| compound | symmetry | functional | mean electron mass [electron masses] |
|---|---|---|---|
| N12H10Ag | P21/c | ML-r2SCAN+rVV10 | 8.4 |